Estimates, from a fitted model

For each compound: ML-estimated energy gap [eV]; ML-estimated Young's modulus [GPa]; ML-estimated Debye characteristic temperature [K]; ML-estimated thermal conductivity [W/(m K)]
Mg2Ge0.07Si0.93 0.81 107 570 5.1
K8Zr3I2Cl18 3.54 19.7 181 0.60
Ge2Nd2Se7 1.53 52 213 0.84
BiTa3S9 0.93 68 236 1.41
Na1.6K0.4O 3.40 65 442 3.86
LiYS2 3.60 77 353 3.29
Al0.82In0.18HO2 6.07 228 739 4.23
LiPbPSe4 1.87 29.5 167 0.71